Estimated by a model fitted to DFT

{"compound": "tetragonal SrTiO3", "system": "C_Ti-N_i complex", "method": "ML-predicted HSE06", "remark": "shallow levels aren't counted", "+2/+1 ionization level above the VBM [eV]": 1.6}
{"compound": "β-Si3N4", "system": "Zr_Si substitution beside a Ti_Si substitution", "method": "ML-estimated HSE06", "remark": "shallow levels aren't counted", "-1/-2 ionization level above the VBM [eV]": 4.7}
{"compound": "zircon, ZrSiO4", "system": "B in place of one Zr atom next to an extra, interstitial Mn atom", "method": "ML-estimated HSE06", "remark": "shallow levels aren't counted", "position of the +2/+1 level above the VBM [eV]": 2.44}
{"compound": "monoclinic ZrO2", "space_group": "P21/c", "system": "C_i-H_i complex", "method": "ML-predicted HSE06", "remark": "shallow levels aren't counted", "-1/-3 level relative to the VBM [eV]": 4.71}